Properties predicted by machine learning (not calculations):

* zirconium tantalum niobium hydride (ZrTa$_3$NbH) (P$\bar{3}$m1): ML-r2SCAN meta-GGA plasma frequency 4.8 eV